ML estimates for possibly hypothetical materials (not first-principles results):

compound; symmetry; functional; refractive index
Cr2ScFrO8; P1, No. 1; ML-r²SCAN; 1.80
Lu(ZrO3)F; P21/m; ML-HSE06; 1.89
BaO2; C2/c; ML-r²SCAN; 1.85
Ca4CrPV2O12; P-1; ML-HSE06, on the structure from r²SCAN+U, of the electrons alone, at long wavelengths; 2.21